# Output of a DFT surrogate for real and hypothetical materials (not calculations)

formula & symmetry & system & theory & result \\
\hline
Ir$_{4}$VSc$_{3}$ & Imm2 & - & ML-r2SCAN meta-GGA & lowest free-carrier plasma energy 2.06 eV \\
LaIn(AsO4)2 & I-4m2 & at 300 K & ML-r2SCAN meta-GGA & thermal diffusivity of the lattice 1.31 mm²/s \\
Zr$_{5}$Se$_{4}$ & I4/m & - & ML-r2SCAN meta-GGA & T$_{Debye}$ 277 K \\
BiLa$_{2}$Cs$_{3}$S$_{6}$ & C2/m & - & ML-r2SCAN + SOC & conduction-band spin splitting Δ$_{c}$ 0.0 meV \\
P11H13I5O6 & P-1 & - & ML-r2SCAN + SOC & r2SCAN band gap with spin-orbit coupling 1.34 eV \\
Ga$_{3}$Rb$_{4}$CsF$_{14}$ & Pc & - & ML-r2SCAN + SOC & spin splitting ΔE$_{VB}$ 0.19 meV \\
ThNb$_{2}$O$_{9}$Se & Pbcm & - & ML-r2SCAN shifted to the HSE06 gap & estimated blueshift of the absorption onset from the bandgap 0.219 eV \\
In$_{8}$CuGe$_{7}$Mo$_{16}$ & Pmm2 & - & ML-r2SCAN meta-GGA & average interband dielectric loss factor ε″ over the 800–2500 nm band 33.1 \\
LaYO3 & R3c & - & ML-r2SCAN meta-GGA & Froehlich coupling parameter of the electron polaron 2.83 \\
Ag$_{2}$Y$_{2}$Mg & P4/mbm & - & ML-r2SCAN meta-GGA & Young's modulus 38.8 GPa \\
Nb$_{3}$Ta$_{5}$Ba$_{6}$O$_{10}$ & I4/mmm & - & ML-r2SCAN+rVV10 & spectral reflectance R(λ) at 650 nm 37.3 % \\
CaS$_{3}$ & P-42$_{1}$m & - & ML-r2SCAN meta-GGA & frequency of the most intense IR-active phonon 193 cm^-1 \\